ML-r2SCAN with HSE06 band edges predicts that the LaSe/AlGaN2 (000-1) contact (remark: this method failed a lab check) has a barrier height Φ_Bn of 2.37 eV.

ML-DFT (r2SCAN) predicts that BaAgSi2 (P-3) has a formation enthalpy of -0.34 eV/atom.

ML-hybrid DFT (HSE06) gives a (10-14)-oriented surface of NbInMg2O6 (No. 146) (from the bulk band edges) a valence band maximum below the vacuum level of 8.39 eV.

ML-HSE06+SOC gives the junction between AlGaAs (Al fraction 0.8125) and AlSb on a (001) In0.6875Ga0.3125P substrate (remark: this method failed a lab check) a VBM of the first layer relative to the second layer of -1.01 eV.

ML-r2SCAN with HSE06 band edges gives substitutional Mo on the Al site in Rh2O3(II)-type Al2O3 (at the allowed chemical potentials that minimize its formation energy) (remark: further charges may be stable) an E_form (E_F at midgap) of 2.06 eV.

an ML model of a dielectric-dependent hybrid+SOC predicts that the junction between Ba0.5Pb0.5Hf0.75Sn0.25O3 and Sr0.5Pb0.5HfO3 on a (001) KTa0.5Sb0.5O3 substrate (remark: this method failed a lab check) has a CBM of the second layer relative to the first layer of 0.16 eV.

ML-DFT (r2SCAN) gives Li on Mg's site in MgO (Fm-3m) (remark: further charges may be stable) an acceptor level (1-/0) above E_v of 0.99 eV.

ML-r2SCAN+rVV10 gives amorphous Si0.41Te0.4Se0.19 (remark: a learned potential made the glass) a Young's modulus E of 20.3 GPa.

ML-r2SCAN+rVV10 with HSE06 band edges gives Os (0001) bonded to CeO2 (110) a barrier height Φ_Bn of 0.83 eV.

ML-r2SCAN+rVV10 gives LaRbSeS (No. 160) a hole effective mass m_h* of 1.45 m₀.

ML-DFT (r2SCAN) gives the neutral As vacancy in AlGe2As (No. 25) (As-rich regime) an energy of formation of 3.54 eV.

ML-r2SCAN with HSE06 band edges predicts that the TiGa3/AlP (001) contact (remark: this method failed a lab check) has a barrier height Φ_Bn of 0.57 eV.

ML-DFT (r2SCAN) predicts that a (11-20)-oriented surface of PdNa2C2 (No. 164) has a surface energy per unit area of 0.45 J m⁻².

ML-hybrid DFT (HSE06) predicts that Ge on the N site in Ge3N4 (No. 227) (remark: further charges may be stable) has an acceptor level (1-/0) above E_v of 2.54 eV.

ML-DFT (r2SCAN) gives GaZn3Sc4 (No. 166) a formation enthalpy of -0.49 eV/atom.

ML-r2SCAN+rVV10 gives In2Cd9Ca3SiS13 (No. 129) a lattice contribution to the thermal conductivity at 300 K (directional average, single isotope per element, r2SCAN + BTE) of 1.16 W/(m·K).